Wherever a method is named below, the value is a machine-learned estimate of what it would give, not a calculation or measurement. Some random noise has been added.

For a complex of P on the As sublattice and the C interstitial at nearest-neighbour separation in InGaAs2 (remark: all defects neutral), the binding energy expected from estimated HSE06 is about 0.7 eV.
For the B_i defect at the interface between ErBi and Si(111) (remark: an idealized interface), we find the estimated r2SCAN segregation energy per dopant atom to be -2.9 eV.
For the defect in silicon made by adding a single Ti interstitial to a single Sn3V defect, the incremental binding energy (separate cluster and interstitial minus the combined complex, all neutral) expected from estimated HSE06 is about 1.9 eV.
[estimated HSE06] The defect-pair binding energy for monolayer WS2 containing one Au atom in place of a host W atom and an extra Li atom on the monolayer as nearest neighbours (remark: all defects neutral) is 2.0 eV.
For a complex of the Cr-on-Si substitution and the Zn-on-Si substitution at nearest-neighbour separation in SiGe, the estimated HSE06 binding energy (neutral pair relative to its separate neutral parts, positive if bound) is 0.9 eV.
What does estimated HSE06 give for the interstitial-to-cluster binding energy of a single Pt interstitial trapped by a cluster of three Ga substituted next to a vacancy in Si (Fd-3m) (remark: all defects neutral)? 3.6 eV.
Estimated r2SCAN+rVV10 work of separation after relaxation for NiAl(110) on rhenium diboride-type ReB2(11-20) with 8.0e14 atoms/cm² of N trapped beneath the film (remark: this method has passed no lab check, and failed one on pairs that react): 3.42 J/m².
The estimated HSE06 data give the binding energy (cost of moving the two defects far apart, all species neutral) for SiGe (F-43m) containing a single Ru interstitial and Br occupying one Si site as nearest neighbours as about 1.23 eV.
For reference, the estimated HSE06 defect-pair binding energy for one C atom in an interstitial position directly beside an interstitial Hf atom in AlAs (remark: all defects neutral) is 3.2 eV.
Density functional theory with estimated HSE06 puts the stepwise interstitial binding energy for a dopant-vacancy complex of composition In2V in Ge with an extra Ti atom between lattice sites attached (remark: all defects neutral) at about 1.8 eV.
With the estimated r2SCAN functional, the best-site segregation energy for an extra Mn atom between lattice sites where RhGa (relaxed from COD 1540930) meets Si(001) (remark: an idealized interface) works out to about -2.2 eV.
Here the defect-defect binding energy for one Se atom in place of a host Ge atom and Al substituting for Ge side by side in SiGe (remark: all defects neutral) is given by estimated HSE06 as about 1.0 eV.
According to estimated HSE06, the incremental binding energy (separate cluster and interstitial minus the combined complex, all neutral) for an extra Zr atom between lattice sites added to the dopant-decorated vacancy Te3V in germanium equals 1.4 eV.
For Ti at an interstitial site at the NbS/Si(001) interface (remark: an idealized interface), the minimum segregation energy (interface minus semiconductor interior, at the most favourable site) expected from estimated r2SCAN is -1.80 eV.
If you need the dopant segregation energy for an extra B atom between lattice sites at the Si(111) face beneath a layer of Sn (remark: an idealized interface), estimated r2SCAN gives -1.9 eV.
